ML estimates:

1. ZnCr3S6 in R-3: ML-r2SCAN cohesive energy 3.8 eV/atom
2. La2Ni6H in Fm-3m: ML-r2SCAN Young's modulus 85 GPa
3. Y<sub>2</sub>MgCd<sub>12</sub>Se<sub>9</sub>S<sub>7</sub> in Imm2, orthorhombic, at a temperature of 300 K: ML-r2SCAN+rVV10 lattice thermal conductivity in 100 nm grains 1.7 W/(m K)
4. RuO<sub>2</sub>(110) [P4<sub>2</sub>/mnm] deposited on ZnSe(110) [F-43m]: ML-r2SCAN+rVV10 with HSE06 band edges (remark: this method failed a lab check) hole barrier 0.7 eV